Calculated results with some random noise added

crystal & space group & system & theory & remark & result \\
\hline
α-Al2O3 & - & one Y atom in place of a host Al atom and C substituting for O side by side & approximate HSE06 & C_O–Y_Al(+6) may not be converged; the host may rearrange around C_O–Y_Al(+6); C_O(+6) may not be converged & binding energy (positive if they attract) (C_O(+6) + Y_Al(0) → C_O–Y_Al(+6)) 0.39 eV \\
beta-Ga2O3 & C2/m & nitrogen in place of one oxygen atom & approximate HSE06 & - & transition level above valence band (+1/0) 1.15 eV \\
monoclinic HfO2 & - & F on the O sublattice paired with one Nb atom in place of a host Hf atom at nearest-neighbour distance & approximate HSE06 & - & binding energy (positive if they attract) (Fermi level at the host's own trapped hole's level) -0.42 eV \\
cuprite Cu2O & - & Cl_O-Zn_Cu pair & approximate HSE06 & - & thermodynamic charge transition level (+1/0) from the valence band 0.38 eV \\
rutile GeO2 & - & S_O + V_O complex in charge state 0 & approximate HSE06 & - & migration barrier (in all three dimensions) 4.05 eV \\
Hf0.5Zr0.5O2 in hafnia's polar orthorhombic form, with Hf and Zr in alternate (001) planes & - & nearest-neighbour pair of a single Ti atom replacing Hf and one Y atom in place of a host Hf atom & approximate HSE06 & the host may rearrange around Ti_Hf–Y_Hf(+1); the host may rearrange around Ti_Hf(+2); the host may rearrange around Y_Hf(+1) & complex binding energy with E_F at the host's own trapped hole's level 0 eV \\
wurtzite GaN & - & -4 state of Zn substituting Ga and migrating via a Ga vacancy & approximate HSE06 & The guest and the vacancy have formal charges of one sign, so they may repel, and be kept together only by the definition & migration energy (within the (0 0 1) plane) 2.03 eV \\
cubic Y2O3 & Ia-3 & Si on Y's site next to a vacancy of Y & approximate HSE06 & - & Fermi-level-dependent binding energy at mid-gap 1.39 eV \\